Machine-learning estimates, not calculations

1. orthorhombic Pd3Te2(110)/trigonal ThCu2P2(0001) interface: ML-predicted r2SCAN+rVV10 (remark: this method failed a lab check: work of separation) interfacial work of separation 1.44 J m⁻²
2. hexagonal YB2(10-11)/hexagonal CdS(11-20) interface: ML-predicted r2SCAN+rVV10 (remark: this method failed a lab check: work of separation) interfacial work of separation 1.79 J m⁻²
3. cubic ScPd3(111)/layered perovskite Ca3Ti2O7(110) interface: ML-predicted r2SCAN+rVV10 (remark: this method failed a lab check: work of separation) interfacial work of separation 1.43 J m⁻²
4. hexagonal Co(0001)/rutile-type IrO2(110) interface: ML-predicted r2SCAN+rVV10 interfacial work of separation 2.72 J m⁻²
5. P63/mmc Zr(0001) on Pm-3m SrTiO3(110): ML-predicted r2SCAN+rVV10 (remark: this method failed a lab check: work of separation) interfacial work of separation 2.62 J m⁻²
6. tetragonal SrHCl(001)/rhombohedral LiCoO2(10-14) interface: ML-predicted r2SCAN+rVV10 interfacial work of separation 0.36 J m⁻²
7. hexagonal La(0001)/β-Co(110) interface: ML-predicted r2SCAN+rVV10 interfacial work of separation 3.68 J m⁻²
8. cubic CsBr(110)/orthorhombic In4Se3(010) interface: ML-predicted r2SCAN+rVV10 interfacial work of separation 0.21 J m⁻²
9. monoclinic Nb2Se3(10-1)/rhombohedral HgIn(01-12) interface: ML-predicted r2SCAN+rVV10 interfacial work of separation 0.64 J m⁻²
10. inverse perovskite Ti3AlN(110)/tetragonal CuGaS2(101) interface: ML-predicted r2SCAN+rVV10 (remark: this method failed a lab check: work of separation) interfacial work of separation 2.95 J m⁻²
11. P4/mmm MnGa(001) on Pnma SrHfO3(001): ML-predicted r2SCAN+rVV10 (remark: this method failed a lab check: work of separation) interfacial work of separation 1.63 J m⁻²
12. trigonal SiTe2(10-10)/orthorhombic MgTi2O5(001) interface: ML-predicted r2SCAN+rVV10 (remark: this method failed a lab check: work of separation) interfacial work of separation 0.27 J m⁻²